These calculated values have been blurred a little, so none is exact

Compound  Symmetry  System  Theory  Remark  Result
4H-SiC  -  O substituting for C directly beside one Ga atom in place of a host Si atom  approximate HSE06  -  binding energy in the neutral charge state 3.18 eV
monoclinic HfO2  P21/c  nearest-neighbor pair of W at a Hf site and C at an O site  approximate HSE06  C_O–W_Hf can rearrange into a lower defect  binding energy (positive if they attract) (C_O(-1) + W_Hf(+1) → C_O–W_Hf(0)) 3.32 eV